Approximate values from a learned model for real and hypothetical materials:

1. In0.3125Ga0.6875As0.75Sb0.25/Al0.375Ga0.625As0.375Sb0.625 on InP(001): ML-HSE06 with spin–orbit coupling (remark: this method failed a lab check) conduction-band edge of the second layer above that of the first layer 0.76 eV
2. Ga<sub>0.5</sub>Al<sub>0.5</sub>As/Ga<sub>0.875</sub>Al<sub>0.125</sub>As interface grown on GaAs(001): ML-HSE06 with spin–orbit coupling (remark: this method failed a lab check) conduction-band edge of the second layer above that of the first layer -0.29 eV
3. Ga<sub>0.0625</sub>In<sub>0.9375</sub>As/Cd<sub>0.625</sub>Hg<sub>0.375</sub>S interface grown on InP(001): ML-HSE06 with spin–orbit coupling (remark: this method failed a lab check) conduction-band edge of the second layer above that of the first layer -0.08 eV
4. In0.5625Ga0.4375As/Al0.3125Ga0.6875As0.9375Sb0.0625 on In0.875Al0.125P(001): ML-HSE06 with spin–orbit coupling (remark: this method failed a lab check) conduction-band edge of the second layer above that of the first layer 0.52 eV
5. Ga<sub>0.625</sub>In<sub>0.375</sub>As/Si interface grown on Si(001): ML-HSE06 with spin–orbit coupling (remark: this method failed a lab check) conduction-band edge of the second layer above that of the first layer -0.11 eV
6. In<sub>0.875</sub>Ga<sub>0.125</sub>As<sub>0.8125</sub>P<sub>0.1875</sub>/In<sub>0.75</sub>Al<sub>0.25</sub>As<sub>0.625</sub>P<sub>0.375</sub> interface grown on InP(110): ML-HSE06 with spin–orbit coupling (remark: this method failed a lab check) conduction-band edge of the second layer above that of the first layer 0.37 eV
7. In0.375Ga0.625P/InAs0.0625P0.9375 on GaAs(001): ML-HSE06 with spin–orbit coupling (remark: this method failed a lab check) conduction-band edge of the second layer above that of the first layer -0.40 eV
8. In<sub>0.5</sub>Al<sub>0.3125</sub>Ga<sub>0.1875</sub>As/MgSe<sub>0.625</sub>S<sub>0.375</sub> interface grown on CdS<sub>0.5</sub>Se<sub>0.5</sub>(001): ML-HSE06 with spin–orbit coupling (remark: this method failed a lab check) conduction-band edge of the second layer above that of the first layer 0.79 eV
9. GaSb/Al<sub>0.6875</sub>Ga<sub>0.3125</sub>As<sub>0.25</sub>Sb<sub>0.75</sub> interface grown on CdS<sub>0.6875</sub>Se<sub>0.3125</sub>(001): ML-HSE06 with spin–orbit coupling (remark: this method failed a lab check) conduction-band edge of the second layer above that of the first layer 0.12 eV
10. In<sub>0.8125</sub>Ga<sub>0.1875</sub>As<sub>0.875</sub>P<sub>0.125</sub>/In<sub>0.5625</sub>Al<sub>0.4375</sub>As<sub>0.25</sub>P<sub>0.75</sub> interface grown on InP(110): ML-HSE06 with spin–orbit coupling (remark: this method failed a lab check) conduction-band edge of the second layer above that of the first layer 0.65 eV
11. InP<sub>0.8125</sub>As<sub>0.1875</sub>/InP<sub>0.0625</sub>As<sub>0.9375</sub> interface grown on InP(110): ML-HSE06 with spin–orbit coupling (remark: this method failed a lab check) conduction-band edge of the second layer above that of the first layer -0.30 eV
12. Ga<sub>0.3125</sub>Al<sub>0.6875</sub>As/GaAs interface grown on Si(001): ML-HSE06 with spin–orbit coupling (remark: this method failed a lab check) conduction-band edge of the second layer above that of the first layer 0.08 eV
13. InAs0.125P0.875/InAs0.9375Sb0.0625 on GaSb(110): ML-HSE06 with spin–orbit coupling (remark: this method failed a lab check) conduction-band edge of the second layer above that of the first layer -0.21 eV
14. Ge0.96875Sn0.03125/In0.375Al0.625P on Si(001): ML-HSE06 with spin–orbit coupling (remark: this method failed a lab check) conduction-band edge of the second layer above that of the first layer -0.16 eV
15. Sn<sub>0.09375</sub>Si<sub>0.90625</sub>/Ge<sub>0.1875</sub>Si<sub>0.8125</sub> interface grown on Si<sub>0.0625</sub>Ge<sub>0.9375</sub>(001): ML-HSE06 with spin–orbit coupling (remark: this method failed a lab check) conduction-band edge of the second layer above that of the first layer -0.07 eV
16. CdSe<sub>0.8125</sub>S<sub>0.1875</sub>/InAs interface grown on In<sub>0.25</sub>Al<sub>0.75</sub>Sb(001): ML-HSE06 with spin–orbit coupling (remark: this method failed a lab check) conduction-band edge of the second layer above that of the first layer -0.39 eV
17. Al0.4375Ga0.5625Sb/GaAs0.4375Sb0.5625 on InP(001): ML-HSE06 with spin–orbit coupling (remark: this method failed a lab check) conduction-band edge of the second layer above that of the first layer -0.38 eV
18. In<sub>0.5</sub>Ga<sub>0.5</sub>As<sub>0.875</sub>Sb<sub>0.125</sub>/AlSb interface grown on GaSb(001): ML-HSE06 with spin–orbit coupling (remark: this method failed a lab check) conduction-band edge of the second layer above that of the first layer 1.29 eV
19. GaP0.6875Sb0.3125/ZnS0.5Se0.3125Te0.1875 on GaAs(001): ML-HSE06 with spin–orbit coupling (remark: this method failed a lab check) conduction-band edge of the second layer above that of the first layer -0.14 eV
20. In<sub>0.3125</sub>Al<sub>0.6875</sub>As<sub>0.5625</sub>Sb<sub>0.4375</sub>/AlSb interface grown on InP(001): ML-HSE06 with spin–orbit coupling (remark: this method failed a lab check) conduction-band edge of the second layer above that of the first layer -0.09 eV
21. Ge/Si<sub>0.15625</sub>Ge<sub>0.8125</sub>Sn<sub>0.03125</sub> interface grown on Si<sub>0.5</sub>Ge<sub>0.5</sub>(001): ML-HSE06 with spin–orbit coupling (remark: this method failed a lab check) conduction-band edge of the second layer above that of the first layer -0.06 eV
22. In0.3125Ga0.6875P/Al0.5625Ga0.4375P on GaP(110): ML-HSE06 with spin–orbit coupling (remark: this method failed a lab check) conduction-band edge of the second layer above that of the first layer -0.04 eV
23. CdSe/Ga<sub>0.75</sub>Al<sub>0.25</sub>Sb interface grown on GaSb(001): ML-HSE06 with spin–orbit coupling (remark: this method failed a lab check) conduction-band edge of the second layer above that of the first layer 0.89 eV
24. Ga<sub>0.375</sub>In<sub>0.625</sub>As/Al<sub>0.3125</sub>Ga<sub>0.6875</sub>P<sub>0.125</sub>Sb<sub>0.875</sub> interface grown on In<sub>0.625</sub>Al<sub>0.375</sub>As(001): ML-HSE06 with spin–orbit coupling (remark: this method failed a lab check) conduction-band edge of the second layer above that of the first layer 1.08 eV
25. In<sub>0.375</sub>Al<sub>0.625</sub>As<sub>0.5625</sub>P<sub>0.4375</sub>/GaP<sub>0.625</sub>As<sub>0.375</sub> interface grown on AlAs<sub>0.625</sub>P<sub>0.375</sub>(001): ML-HSE06 with spin–orbit coupling (remark: this method failed a lab check) conduction-band edge of the second layer above that of the first layer 0.21 eV
26. Hg0.1875Zn0.8125S/In0.375Ga0.625P on Al0.3125Ga0.6875As(001): ML-HSE06 with spin–orbit coupling (remark: this method failed a lab check) conduction-band edge of the second layer above that of the first layer 0.38 eV
27. Ga<sub>0.3125</sub>In<sub>0.6875</sub>As/Al<sub>0.875</sub>Ga<sub>0.125</sub>As<sub>0.8125</sub>P<sub>0.1875</sub> interface grown on Si<sub>0.6875</sub>Ge<sub>0.3125</sub>(001): ML-HSE06 with spin–orbit coupling (remark: this method failed a lab check) conduction-band edge of the second layer above that of the first layer 0.51 eV
28. ZnSe/Al0.3125Ga0.6875As0.625P0.375 on GaAs(110): ML-HSE06 with spin–orbit coupling (remark: this method failed a lab check) conduction-band edge of the second layer above that of the first layer 0.30 eV
29. Ga<sub>0.625</sub>In<sub>0.375</sub>As/In<sub>0.1875</sub>Al<sub>0.1875</sub>Ga<sub>0.625</sub>As<sub>0.4375</sub>P<sub>0.5625</sub> interface grown on GaAs(001): ML-HSE06 with spin–orbit coupling (remark: this method failed a lab check) conduction-band edge of the second layer above that of the first layer 0.63 eV
30. Ga<sub>0.25</sub>In<sub>0.75</sub>Sb/InSb interface grown on GaSb(001): ML-HSE06 with spin–orbit coupling (remark: this method failed a lab check) conduction-band edge of the second layer above that of the first layer 0.04 eV
31. GaP<sub>0.0625</sub>As<sub>0.9375</sub>/Al<sub>0.4375</sub>In<sub>0.5625</sub>P interface grown on GaAs(001): ML-HSE06 with spin–orbit coupling (remark: this method failed a lab check) conduction-band edge of the second layer above that of the first layer 0.17 eV
32. Mg0.25Zn0.75O/AlN on In0.3125Al0.6875N(10−10): ML-HSE06 with spin–orbit coupling (remark: this method failed a lab check) conduction-band edge of the second layer above that of the first layer 1.21 eV